Estimated by a model fitted to DFT

At the ML-estimated HSE06 level, Ga on C's site next to Zn on C's site in C (space group Fd-3m) (remark: shallow levels aren't counted) shows a transition level above valence band (-1/-2) of 5.04 eV. According to ML-predicted HSE06, Mn on Al's site next to interstitial Co in wurtzite AlN (space group P63mc) has a binding energy (positive if they attract) (Mn_Al(+1) + Co_i(+2) → Mn_Al–Co_i(+3)) of -0.38 eV. At the ML-estimated HSE06 level, B at the Si position paired with Ge at the Hf position in hafnon (hafnium(IV) silicate) (remark: shallow levels aren't counted) shows a transition level below conduction band (+1/0) of 6.54 eV. At the ML-HSE06 level, Sc on Si's site next to interstitial Cl in Si2N2O (space group Cmc21) shows a binding energy (positive if they attract) (between neutral defects) of 2.93 eV. According to estimated HSE06, W on In's site next to Zr on In's site in InGaZnO4 (space group P2/m) (an ordered alloy) has a binding energy (positive if they attract) (W_In(+3) + Zr_In(+1) → W_In–Zr_In(+4)) of -0.57 eV. According to surrogate r2SCAN, diffusion of Ta-site Ca via Ta vacancies in bcc elemental tantalum (space group Im3̄m) has a migration barrier of 1.04 eV. According to ML-estimated HSE06, Li at the B position paired with Ti at the B position in h-boron nitride (space group P6₃/mmc) has a binding energy (positive if they attract) (Li_B(-1) + Ti_B(+1) → Li_B–Ti_B(0)) of 2.1 eV. According to surrogate HSE06, Ti on In's site next to interstitial Na in zinc-blende InP (space group F-43m) has a binding energy (positive if they attract) (Ti_In(+1) + Na_i(+1) → Ti_In–Na_i(+2)) of -0.3 eV. At the ML-predicted HSE06 level, Y at the Zr position paired with the Co interstitial in monoclinic zirconium(IV) oxide (space group P2₁/c) shows a binding energy (positive if they attract) (between neutral defects) of 3.89 eV. At the ML-predicted HSE06 level, Ti at the Si position paired with a Si interstitial in β-trisilicon tetranitride shows a binding energy (positive if they attract) (Ti_Si(0) + Si_i(+1) → Ti_Si–Si_i(+1)) of 1.42 eV. According to estimated HSE06, La at the Al position paired with Y at the Al position in theta-aluminum(III) oxide has a binding energy (positive if they attract) (Fermi level at the conduction band's bottom) of 0.1 eV. At the estimated HSE06 level, Ag on Hf's site next to Na on Zr's site in HfZrO4 (space group Pc) (an ordered alloy) (remark: shallow levels aren't counted) shows a transition level above valence band (-3/-4) of 2.03 eV. According to ML-HSE06, diffusion of Ge-site Sb via Ge vacancies in diamond-cubic germanium (space group Fd3̄m) (charge state -1) has a migration barrier of 0.99 eV. According to estimated HSE06, Ga at the Sc position paired with N at the O position in cubic scandium sesquioxide (remark: shallow levels aren't counted) has a transition level above valence band (+1/0) of 2.17 eV. According to estimated HSE06, C on O's site next to Ge on Y's site in cubic Y2O3 (space group Ia-3) has a binding energy (positive if they attract) (C_O(-1) + Ge_Y(+1) → C_O–Ge_Y(0)) of 2.4 eV. According to ML-predicted HSE06, Geᵢ diffusion in rutile titanium(IV) oxide (space group P4₂/mnm) (charge state +2) has a migration barrier of 0.88 eV.